{"formula": "Er2O2Se(0001) [P-3m1] on top of B2O3(01-11) [P3_121]", "xc": "ML-r²SCAN+rVV10", "interface dipole potential [eV]": -1.26}
{"formula": "IrGe(001) [Pnma] on top of GeSe(001) [Pnma]", "xc": "ML-r²SCAN+rVV10", "interface dipole potential [eV]": 0.28}
{"formula": "Ca3GeO(121) [Imma] on top of Cu3TaS4(110) [P-43m]", "xc": "ML-r²SCAN+rVV10", "interface dipole potential [eV]": -1.32}
{"formula": "Pbcn MgNb2O6(100) on F-43m AlAs(110)", "xc": "ML-r²SCAN+rVV10", "interface dipole potential [eV]": -2.32}
{"formula": "Pt2Si(101) [I4/mmm] on top of Mg2Si(110) [Fm-3m]", "xc": "ML-r²SCAN+rVV10", "interface dipole potential [eV]": 1.13}
{"formula": "WN(10-10) [P-6m2] on top of MoS2(0001) [P6_3/mmc]", "xc": "ML-r²SCAN+rVV10", "interface dipole potential [eV]": 0.14}
{"formula": "ScAlN2(010) [Pmc2_1] [wurtzite (10-10)] on top of MoS2(0001) [R3m]", "xc": "ML-r²SCAN+rVV10", "interface dipole potential [eV]": -1.15}
{"formula": "ZnSiO3(100) [C2/c] on top of HfO2(101) [P4_2/nmc]", "xc": "ML-r²SCAN+rVV10", "interface dipole potential [eV]": -0.46}
{"formula": "CaO2H2(0001) [P-3m1] on top of AlNbO4(110) [C2/m]", "xc": "ML-r²SCAN+rVV10", "interface dipole potential [eV]": -2.47}
{"formula": "SrGa4(101) [I4/mmm] on top of Ca4P2O(001) [I4/mmm]", "xc": "ML-r²SCAN+rVV10", "interface dipole potential [eV]": 1.16}
{"formula": "P42/mnm MgSb2O6(100) on R-3 Ba2BiSbO6(01-12)", "xc": "ML-r²SCAN+rVV10", "interface dipole potential [eV]": 2.86}
{"formula": "FeCo(110) [Pm-3m] on top of Rb2TeCl6(100) [Fm-3m]", "xc": "ML-r²SCAN+rVV10", "interface dipole potential [eV]": 1.42}
{"formula": "CuGaTe2(110) [I-42d] on top of InN(10-10) [P6_3mc]", "xc": "ML-r²SCAN+rVV10", "interface dipole potential [eV]": 0.15}
{"formula": "BiTaO4(110) [Pnna] on top of Mg2Sn(110) [Fm-3m]", "xc": "ML-r²SCAN+rVV10", "interface dipole potential [eV]": -0.11}
{"formula": "Ba2MgWO6(110) [Fm-3m] on top of CdZnTe2(100) [P-4m2] [zincblende (110)]", "xc": "ML-r²SCAN+rVV10", "interface dipole potential [eV]": -0.95}
{"formula": "GeO2(101) [P4_2/mnm] on top of CdTe(110) [F-43m]", "xc": "ML-r²SCAN+rVV10", "interface dipole potential [eV]": 0.76}
{"formula": "NbSb2(20-1) [C2/m] on top of Xe(100) [Fm-3m]", "xc": "ML-r²SCAN+rVV10", "interface dipole potential [eV]": 0.21}
{"formula": "P42/mnm ZnF2(101) on Fm-3m NiO(100)", "xc": "ML-r²SCAN+rVV10", "interface dipole potential [eV]": 0.81}
{"formula": "AgInSe2(101) [I-42d] on top of Cs2ZrCl6(111) [Fm-3m]", "xc": "ML-r²SCAN+rVV10", "interface dipole potential [eV]": 0.56}
{"formula": "MgPd(110) [Pm-3m] on top of PbF2(111) [Fm-3m]", "xc": "ML-r²SCAN+rVV10", "interface dipole potential [eV]": 0.63}
{"formula": "CaCl2(010) [Pnnm] on top of Sr3Sn2O7(100) [Cmcm]", "xc": "ML-r²SCAN+rVV10", "interface dipole potential [eV]": 2.82}
{"formula": "PdAs2(110) [Pa-3] on top of Sc4C3(110) [I-43d]", "xc": "ML-r²SCAN+rVV10", "interface dipole potential [eV]": 2.33}
{"formula": "Cu2ZnSiTe4(110) [I-42m] on top of MoSe2(0001) [P6_3/mmc]", "xc": "ML-r²SCAN+rVV10", "interface dipole potential [eV]": 0.30}
{"formula": "Ba3W2O9(01-12) [R-3c] on top of Sr2ZnN2(001) [I4/mmm]", "xc": "ML-r²SCAN+rVV10", "interface dipole potential [eV]": 1.06}
{"formula": "I41/amd HfSiO4(100) on Fm-3m K2PtCl6(110)", "xc": "ML-r²SCAN+rVV10", "interface dipole potential [eV]": 0.77}
{"formula": "In2Si2O7(010) [C2/m] on top of AlInP2(100) [P-4m2] [zincblende (110)], fit 2", "xc": "ML-r²SCAN+rVV10", "interface dipole potential [eV]": -1.06}
{"formula": "KN3(100) [I4/mcm] on top of CuBSe2(110) [I-42d]", "xc": "ML-r²SCAN+rVV10", "interface dipole potential [eV]": -1.62}
{"formula": "CaCN2(01-12) [R-3m] on top of Sr2SnS4(100) [Ama2]", "xc": "ML-r²SCAN+rVV10", "interface dipole potential [eV]": 0.23}
{"formula": "Sr2Ge(100) [Pnma] on top of Ba2PdF6(100) [Cmce]", "xc": "ML-r²SCAN+rVV10", "interface dipole potential [eV]": -1.95}
{"formula": "TbAsO4(100) [I4_1/amd] on top of TlInS2(10-12) [P6_3/mmc]", "xc": "ML-r²SCAN+rVV10", "interface dipole potential [eV]": 0.32}
{"formula": "SrTe(100) [Fm-3m] on top of Bi2MgO6(110) [P4_2/mnm]", "xc": "ML-r²SCAN+rVV10", "interface dipole potential [eV]": -2.63}
{"formula": "C2/c LaNbO4(110) on P63/mmc BN(0001)", "xc": "ML-r²SCAN+rVV10", "interface dipole potential [eV]": 0.13}